A fitted model's guesses for possibly hypothetical materials (not calculations)

| compound | space group | functional | refractive index |
|---|---|---|---|
| HfPb2O6 | C2/m | ML-HSE06 | 2.2 |
| Cl3La | P63/m | ML-HSE06 | 1.9 |
| As4Se3O3 | P21/m | ML-r2SCAN and r2SCAN+rVV10 | 2.9 |
| Al2GeTe4 | I-4 | ML-r2SCAN and r2SCAN+rVV10 | 3.1 |
| Cr3O12V5 | P-1 | ML-r2SCAN+U+rVV10 and HSE06 | 2.4 |
| GeO7Si2Sr2 | P-421m | ML-r2SCAN+U and HSE06 | 1.7 |
| F7TaTi | C2221 | ML-HSE06 | 1.56 |
| BaO6Sb2 | P-31m | ML-r2SCANh, of the electrons alone, at long wavelengths | 1.8 |
| F28H4HgMgSb4 | Pna21 | ML-r²SCAN | 1.43 |
| Mg2O6SnV | P1 | ML-HSE06 | 2.0 |
| BiOsSe | P21/c | ML-r2SCAN and r2SCAN+rVV10 | 4.6 |
| F2Ra2Se3Sn | Pnma | ML-r2SCAN and r2SCAN+rVV10 | 2.2 |